Surrogate-model predictions

SnO, diffusing Cu interstitials in charge state +2, tetragonal by estimated HSE06 -> rate-limiting migration barrier 0.62 eV
ZnO, Mo(i) in the +4 charge state, wurtzite by estimated r2SCAN -> hopping barrier for long-range diffusion 1.32 eV